Properties predicted by machine learning for materials that may not exist (not simulated directly).

Calculations on O$_{\mathrm{i}}$ in orthorhombic copper gallium oxide (Pna2$_{1}$, No. 33) with ML-DD-RSH-CAM (remark: further charges may be stable) yield a transition level above valence band (0/-1) of 1.88 eV.
Calculations on melt-quenched amorphous (Ta$_{2}$O$_{5}$)$_{0.58}$(Al$_{2}$O$_{3}$)$_{0.25}$(P$_{2}$O$_{5}$)$_{0.17}$ with ML-r2SCAN (remark: a learned potential made the glass) yield a static dielectric constant of 11.3.
Calculations on a-Mo$_{51}$Ni$_{49}$ with ML-r2SCAN (remark: a learned potential made the glass) yield a density of 9.78 g/cm³.
Calculations on TiCu3P2 (R-3m) with ML-r2SCAN yield a bulk modulus of 143 GPa.
With ML-r2SCAN, we obtain for B in Rh at 800 K a free energy of segregation to grain boundaries of -1.14 eV.
Calculations on amorphous Ge30Si9Te61 with ML-r2SCAN+D3 (remark: a learned potential made the glass) yield a formation energy of 0.05 eV/atom.
Calculations on the (001) surface plane of MnNb₄C₄ (No. 87) with ML-r2SCAN yield a work function of 3.85 eV.
Calculations on monoclinic C$_{14}$H$_{15}$B$_{3}$OS (P2$_{1}$, No. 4) with ML-r2SCAN+rVV10 yield a mean electron effective mass of 5.9 m_e.
With ML-r2SCAN, we obtain for La2AlGe3 (Imm2) a formation energy of -0.77 eV/atom.
Calculations on a neutral C vacancy in Y2FeNiC (P4/mmm) (C-rich) with ML-r2SCAN yield a formation energy of 1.51 eV.
Calculations on the N impurity in Ti at T = 550 K with ML-r2SCAN yield a free energy of segregation to grain boundaries of -0.07 eV.
Calculations on orthorhombic Sb$_{2}$S$_{3}$(100)/rhombohedral BaTiO$_{3}$(11$\bar{2}$0) with ML-r2SCAN+rVV10 with HSE06 band edges yield a valence offset (film less substrate) of 1.64 eV.
Calculations on Pnma GeSe(100) on P3121 GaPO4(10-12) with ML-r2SCAN+rVV10 with HSE06 band edges yield a valence offset (film less substrate) of 3.77 eV.
Calculations on the (010) face of triclinic Rb$_{12}$Zn$_{5}$SnSe$_{12}$ (P1, No. 1) with ML-r2SCAN+rVV10 yield a surface energy of 0.30 J/m2.
With ML-r2SCAN+rVV10 with HSE06 band edges, we obtain for Ibam SiS2(110) on F-43m AlP(100) a valence offset (film less substrate) of -1.80 eV.
With ML-RPBE, we obtain for the (100) face of orthorhombic Zn$_{3}$Te$_{2}$O$_{7}$ (Cmc2$_{1}$, No. 36) an adsorption energy of H by RPBE of 0.58 eV.
With ML-r2SCAN with HSE06's shift, we obtain for melt-quenched amorphous (HfO$_{2}$)$_{0.566}$(Al$_{2}$O$_{3}$)$_{0.258}$(MgO)$_{0.176}$ (remark: a learned potential made the glass; this method failed a lab check) an estimated Tauc gap of 5.74 eV.
With ML-HSE06 with spin-orbit coupling where it matters, averaged at 300 K, we obtain for cubic lithium chloride (Fm$\bar{3}$m, No. 225) a mean hole mass in HSE06 of 1.66 mₑ.
With ML-r2SCAN with HSE06 band edges, we obtain for LuB$_{2}$ on a 6H-SiC(000$\bar{1}$) substrate (remark: this method failed a lab check) an electron barrier of 0.88 eV.
Calculations on the (0001) face of rhombohedral Ca$_{4}$MgTe$_{5}$ (R$\bar{3}$m, No. 166) (from the bulk band edges) with ML-r2SCAN+rVV10 yield an ionization energy of 4.81 eV.
Calculations on the Os(0001)/YTaO$_{4}$(010) interface with ML-r2SCAN+rVV10 with HSE06 band edges yield an electron barrier of 1.35 eV.
With ML-r2SCAN+rVV10, we obtain for RbNaSr2I6 (R3) a hole mass of 5.4 m_e.
Calculations on tetragonal Hf$_{4}$Sc$_{8}$Ge$_{2}$As$_{7}$Pd$_{5}$ (P4/mmm, No. 123) with ML-r2SCAN yield a formation energy of -1.18 eV/atom.
Calculations on monoclinic Zr$_{3}$ZnCuSe$_{6}$ (C2/m, No. 12) with ML-r2SCAN+rVV10 yield a formation energy of -1.19 eV/atom.